Output of a DFT surrogate for materials that may not exist:

When non-crystalline Hf0.61Mg0.39O1.61 is calculated with ML-r2SCAN (remark: a learned potential made the glass), the static dielectric constant is 16.6.

When tetragonal ScHfSbO6 in P4_2nm is calculated with ML-r2SCAN (remark: without LO-TO splitting), the highest zone-center phonon frequency is 787 cm-1.

We ran ML-r2SCAN on rhombohedral Zr5Y4C5N4 in R-3m and found that its bulk modulus is 198 GPa.

We ran ML-r²SCAN+U on Na2GaMoF8 in C2/c and found that its mean electron effective mass is 0.69 m_e.

When NaTaO3/LaAl0.5Sc0.5O3 on Ba0.5Pb0.5TiO3(001) is calculated with an ML model of a dielectric-dependent hybrid+SOC (remark: this method failed a lab check), the electron barrier from the first layer into the second is 2.24 eV.

When Sm2NiMnO6 in P21/c (at 300 K) is calculated with ML-r2SCAN, the isotopically pure lattice thermal conductivity is 6.8 W/(m K).

When rhombohedral NaLaO2 in R-3m is calculated with ML-r2SCAN, the shear modulus is 35.4 GPa.

When Nb3Te4(10-10) with a Si3Ge(112) [diamond structure (110)] overlayer, coincidence cell 2 is calculated with ML-r²SCAN+rVV10 (remark: this method failed a lab check), the work of separation is 1.44 J/m².